ML estimates for known or invented materials (not calculations):

When LaRhPt in No. 74 is calculated with ML-DFT-r2SCAN, the plasmonic figure of merit −ε′/ε″ at 633 nm is 0.22.

When Zr2TeSe2 in Immm is calculated with ML-r²SCAN+rVV10, the ε2^inter(1.25 eV) is 6.9.

When Fm-3m Na2Te(110) on Pm-3m NdB6(111) is calculated with ML-r²SCAN+rVV10, the minimum atom–atom distance between film and substrate is 2.59 Å.

When B2 potassium fluoride is calculated with ML-DFT-r2SCAN, the cv at 298 K is 0.815 J/g·K.

When Mn12Pd3Cu in No. 47 is calculated with ML-DFT-r2SCAN, the ε2^inter(1.25 eV) is 25.6.

When Fe4SiGe2SbSe8 in No. 160 is calculated with ML-DFT-r2SCAN, the ε2^inter(0.75 eV) is 13.1.

We ran ML-DFT-r2SCAN on Zr2Pt2Ag3 in No. 12 and found that its ε2^inter(0.75 eV) is 31.6.

We ran ML-r²SCAN+U and HSE06 on BaBi2O4 in No. 135 and found that its lattice contribution to the static dielectric constant is 10.2.

We ran ML-r²SCAN+rVV10 on HfSbPd10Se4 in No. 224 and found that its minimum principal-axis bare plasma energy ħω_p,min is 1.96 eV.

When Nb3Ti in No. 223 is calculated with ML-DFT-r2SCAN, the phonon free energy Fph(100 K) is 24.0 meV per atom.

We ran ML-DFT-r2SCAN on Hf3VSi3Ge2 in No. 189 and found that its elastic modulus c13 is 92 GPa.

We ran ML-DFT-r2SCAN on Ca5Tl10Zn3Si2Pd20 in No. 5 and found that its ε2^inter(0.75 eV) is 55.